Note: every value here is a machine-learned estimate of the named method's result; none was calculated or measured. Some random noise has been added.

Entry for interstitial Fe next to interstitial Fe in zinc-blende SiGe (F-43m, an ordered alloy): estimated HSE association energy (neutral defects, energy released on pairing) = 1.1 eV.
Using estimated HSE, we find that the total binding energy (energy released on assembling the neutral cluster from isolated neutral defects) for the InAsV cluster in diamond cubic elemental silicon (Fd-3m) is 3.9 eV.
Property: E_bind (isolated defects minus complex) for neutral pair from neutral constituents; system: a pair made of oxygen at a substitutional site and oxygen at a substitutional site in diamond-cubic Ge (No. 227); estimated HSE value: about 1.73 eV.
Property: binding energy Eb (positive = bound) for neutral pair from neutral constituents; system: a complex of a substitutional Pd atom and a substitutional Ag atom (Pd_Si–Ag_Si) in Si; estimated HSE value: 0.8 eV.
Estimated HSE pairing energy (energy released on pairing) for neutral pair from neutral constituents for the nitrogen–zirconium complex (N_Si–Zr_i) in zinc-blende SiGe (atomically ordered alloy): 2.4 eV.
When the H_Ge–Cu_i center in zinc-blende SiGe (compositionally ordered alloy) is treated with estimated HSE, the complex binding energy (positive means attraction) for neutral pair from neutral constituents is 2.81 eV.
The pair binding energy (positive if bound) for neutral defects that estimated HSE assigns to interstitial S next to interstitial vanadium in zinc-blende SiGe (F-43m, an ordered alloy) is 1.0 eV.
We report the estimated HSE binding energy (positive if they attract) (between neutral defects) for the (Zn(i)–Cl(Ge)) defect complex in germanium as 2.9 eV.
We consider a vacant site bordered by two Sn in substitutional positions in Ge (germanium) after capturing one Cr atom in an interstitial position (remark: all defects neutral), for which the estimated HSE incremental interstitial binding energy is 2.4 eV.
The estimated HSE data give the complex binding energy (energy released on pairing) for neutral pair from neutral constituents for the cobalt–sulfur complex (Co$_{Si}$–S$_{Ge}$) in zinc blende Si$_{0.5}$Ge$_{0.5}$ (atomically ordered alloy) as about 2.36 eV.
Density functional theory with estimated HSE puts the trap binding energy (last interstitial only, all species neutral, positive if trapped) for one Li atom in an interstitial position bound to a vacancy with two P on neighbouring lattice sites in Ge at 2.33 eV.
Applied to a Sᵢ-Nbᵢ pair in diamond-cubic germanium, estimated HSE gives the complex binding energy (isolated defects minus complex) for neutral pair from neutral constituents as 1.0 eV.
[estimated HSE] The binding energy Eb (neutral pair from neutral constituents, energy released on pairing) for a zirconium–zinc defect pair (Zr_Si–Zn_Ge) in zinc-blende Si0.5Ge0.5 (an ordered alloy) is about 1.1 eV.
As for the La–Y complex (La_Si–Y_Si) in diamond cubic Si (Fd-3m), the association energy (neutral pair from neutral constituents, positive = bound) with estimated HSE comes out at 2.67 eV.
With the estimated HSE functional, the association energy (neutral defects, positive = bound) for a pair made of lithium at a substitutional site and lithium at a substitutional site ($\mathrm{Li_{Si}}$–$\mathrm{Li_{Si}}$) in diamond cubic Si works out to about 1.9 eV.
With exchange and correlation described by estimated HSE, the total binding energy (fully separated minus clustered, neutral charge states throughout) for a complex of one vacancy and two P and one Be on adjoining lattice sites in diamond-cubic germanium (Fd-3m) is about 3.6 eV.
